# Properties predicted by machine learning for materials that may not exist (not first-principles results)

[ML-r2SCAN+rVV10 with HSE06 band edges] SiO₂(001) (P4₁2₁2)/Pr₂O₃(011̄1) (P3̄m1) heterojunction, lattice match 2 (remark: 4f levels left out): band offset VBM(SiO₂) − VBM(Pr₂O₃) = -1.81 eV
[ML-r2SCAN+rVV10 with HSE06 band edges] Zr-terminated CaZrO₃(010) (orthorhombic perovskite structure) covered by Ti(0001): Schottky barrier to the conduction band = 1.28 eV
[ML-r2SCAN+rVV10] ScAlN₂(010) (Pmc2₁) [wurtzite (10-10)] with a CsBr(110) (Pm3̄m) overlayer (remark: this method failed a lab check): W_sep = 0.66 J m-2
[ML-DFT-r2SCAN] Sc₅CN₄ (R3m, No. 160), (112̄0) face: surface formation energy = 1.77 J m-2
[ML-DFT-PBEsol] CsNiAsPRh (C2/m, No. 12): bulk modulus B0 = 53 GPa
[ML-DFT-r2SCAN] ZrCuCd₂ (I4/mmm, No. 139): ħω_p = 4.34 eV
[ML-r2SCAN with hybrid band edges] Ti₀.₃Zr₀.₇O₂ deposited on 4H-SiC (remark: a learned potential made the glass; this method failed a lab check): conduction band offset (barrier for electrons) = -0.04 eV
[ML-r2SCAN with HSE06's shift] amorphous Ti₁₃.₄Si₉.₆La₆.₂Zr₅.₂O₆₅.₆ (remark: a learned potential made the glass; this method failed a lab check): predicted Tauc bandgap Eg = 4.44 eV
[ML-r2SCAN+rVV10] Zn₃In₂S₆ homobilayer (remark: this method failed a lab check): work of separation W_sep = 0.501 J m-2
[ML-DFT-r2SCAN] BeInAsSe (P2₁/c, No. 14): effective mass of a hole (m*h) = 0.44 m0
[ML-r2SCAN+rVV10] W(110) on GeO2(110) (rutile structure) (remark: this method failed a lab check): W_sep = 2.04 J m-2
[an ML model of the study of adsorption in HSE06 (starting from r2SCAN's structures)] Ho₂NiCu₃ (Fmmm, No. 69), (010) face: energy of adsorption of CO from the Heyd–Scuseria–Ernzerhof (HSE06) functional = -1.85 eV